ML-r2SCAN predicts that amorphous Si86Zr9Co5 (remark: a learned potential made the glass; the modulus is about 15% above a fully relaxed glass's) has a Young's modulus of 110 GPa.

ML-r2SCAN+rVV10 gives the CuNbF8(010) surface in P2_1 an ionization energy of 9.91 eV.

an ML model of the study of a defect (r2SCAN+rVV10, against HSE06's band edges) predicts that Pt substituting for Sb (PtSb) in Sb2O3 in P2_1 (remark: further charges may be stable) has a defect's formation energy in mid-gap, under the growth that favours it of 2.44 eV.

ML-r2SCAN+rVV10 predicts that the Bi2IrO5(114) surface in Immm has a surface energy of 0.84 J/m².

ML-r2SCAN with HSE06 band edges predicts that a film of Hf2Ga on AlN(0001) (remark: this method failed a lab check) has an electron barrier of 2.50 eV.

an ML model of a dielectric-dependent hybrid + spin-orbit coupling predicts that the La0.5Bi0.5InO3/Y0.5Bi0.5ScO3 heterojunction grown on KTaO3(001) (remark: this method failed a lab check) has a hole barrier from the first layer into the second of -0.08 eV.

ML-r2SCAN+rVV10 with HSE06 band edges gives cubic Ag(111)/orthorhombic MgNb2O6(100) (remark: this method failed a lab check) an electron barrier of 2.14 eV.

ML-HSE06 + spin-orbit coupling gives the In0.25Ga0.75As/In0.3125Al0.6875As0.875Sb0.125 heterojunction grown on InP(001) (remark: this method failed a lab check) a hole barrier from the first layer into the second of 0.25 eV.

ML-r2SCAN+rVV10 gives hexagonal ZrTe(10-10)/cubic SiGe(110), lattice match 2 (remark: this method failed a lab check) a work of separation of 0.71 J/m².

ML-r2SCAN gives the Li2SrGeTe4(100) surface in I-42m an ionization energy of 5.75 eV.

ML-r2SCAN+rVV10 gives Pb3SbF9 in P4/nmm (remark: without LO-TO splitting) a highest zone-center phonon of 500 cm⁻¹.

ML-r2SCAN+rVV10 predicts that amorphous Si44Al30Y26 oxynitride with 13% N (remark: a learned potential made the glass) has a density of 3.47 g/cm³.